According to ML-r2SCAN+rVV10, Al2Ga5SbP6 [P1, #1] (at 300 kelvin) has a median heat-carrier speed of 3.20 km/s.